Machine-learning estimates, not calculations

compound & functional & remark & result \\
\hline
hexagonal neodymium(0001) deposited on orthorhombic V2B3(111) & ML-estimated r²SCAN+rVV10 & - & ideal work of separation (W_sep) 3.17 J/m² \\
film of beryllium(0001) on Li-terminated lithium aluminate (101) & ML-estimated r²SCAN+rVV10 & this method failed a lab check: a work of adhesion's change between two substrates & separation work 0.72 J/m² \\
cubic HfRu(110) deposited on α-Ti3SiC2(10-12) & ML-estimated r²SCAN+rVV10 & - & ideal work of separation (W_sep) 4.01 J/m² \\
Cmcm YSi(001) on P-3m1 Sc2C(10-10) & ML-estimated r²SCAN+rVV10 & - & ideal work of separation (W_sep) 1.64 J/m² \\
pyrite copper disulfide (100) deposited on B1 lithium fluoride (100) & ML-estimated r²SCAN+rVV10 & this method failed a lab check: work of separation & ideal work of separation (W_sep) 0.26 J/m² \\
cubic lead sulfide (100) deposited on rutile-type cobalt(II) fluoride (100) & ML-estimated r²SCAN+rVV10 & - & ideal work of separation (W_sep) 0.38 J/m² \\
film of CuAu(101) on palladium silicide (0001) & ML-estimated r²SCAN+rVV10 & this method has passed no lab check, and failed one on pairs that react & separation work 2.58 J/m² \\
film of lanthanum(001) on TaN-terminated ε-TaN-structured tantalum nitride (0001) & ML-estimated r²SCAN+rVV10 & this method has passed no lab check, and failed one on pairs that react & separation work 3.44 J/m² \\
orthorhombic LaAsTe(100) deposited on rhombohedral bismuth selenide (0001) & ML-estimated r²SCAN+rVV10 & - & ideal work of separation (W_sep) 0.54 J/m² \\
monoclinic Pd5B2(100) deposited on cubic yttrium dodecaboride (110) & ML-estimated r²SCAN+rVV10 & - & ideal work of separation (W_sep) 3.05 J/m² \\
tetragonal molybdenum dioxide (001) deposited on tetragonal hafnium dihydride (112) & ML-estimated r²SCAN+rVV10 & - & ideal work of separation (W_sep) 2.95 J/m² \\
tetragonal VNi3(112) deposited on hexagonal aluminum nitride (10-10) & ML-estimated r²SCAN+rVV10 & this method failed a lab check: work of separation & ideal work of separation (W_sep) 3.17 J/m² \\
tetragonal SrCu2O2(100) deposited on rhombohedral zinc hexafluorostannate (01-12) & ML-estimated r²SCAN+rVV10 & - & ideal work of separation (W_sep) 0.68 J/m² \\
cubic yttrium dihydride (111) deposited on L12 ScRh3(111) & ML-estimated r²SCAN+rVV10 & - & ideal work of separation (W_sep) 2.52 J/m² \\
titanium disilicide (001) [Cmcm] deposited on monoclinic tantalum pentoxide (111) & ML-estimated r²SCAN+rVV10 & this method failed a lab check: work of separation & ideal work of separation (W_sep) 1.21 J/m² \\
cubic HoTl(100) deposited on rhombohedral CuRhO2(01-12) & ML-estimated r²SCAN+rVV10 & this method failed a lab check: work of separation & ideal work of separation (W_sep) 3.86 J/m² \\
I4/mmm HfH2(112) on Im-3m Na(110) & ML-estimated r²SCAN+rVV10 & - & ideal work of separation (W_sep) 0.99 J/m² \\
I41/a CaWO4(112) on P-3m1 SnSe2(0001) & ML-estimated r²SCAN+rVV10 & - & ideal work of separation (W_sep) 0.29 J/m² \\
P-3m1 BaMg2Bi2(0001) on I-42d CdSnP2(110) & ML-estimated r²SCAN+rVV10 & - & ideal work of separation (W_sep) 0.85 J/m² \\
film of magnesium(0001) on MoN-terminated molybdenum mononitride (11−20) & ML-estimated r²SCAN+rVV10 & this method has passed no lab check, and failed one on pairs that react & separation work 2.35 J/m² \\
monoclinic molybdenum dioxide (10-1) deposited on hexagonal molybdenum mononitride (10-11) & ML-estimated r²SCAN+rVV10 & - & ideal work of separation (W_sep) 2.82 J/m² \\
Cmcm YSi(111) on P4/mcc NbTe4(110) & ML-estimated r²SCAN+rVV10 & - & ideal work of separation (W_sep) 1.24 J/m² \\
C49 hafnium digermanide (010) deposited on cubic Ba3SnO(110) & ML-estimated r²SCAN+rVV10 & - & ideal work of separation (W_sep) 1.17 J/m² \\
Pm-3m ScPd3(111) on Pm-3m YbPd(111) & ML-estimated r²SCAN+rVV10 & - & ideal work of separation (W_sep) 2.79 J/m² \\